Predictions of a model fitted to DFT for materials that may not exist (not simulated directly).

1. Cd1 K6 P2 Te1 (space group R-3m, rhombohedral): ML-r²SCAN+rVV10 predicted band gap E_g 1.28 eV
2. Nb1 Sc1 (space group R-3m, rhombohedral): ML-r2SCAN shear modulus of elasticity 28.9 GPa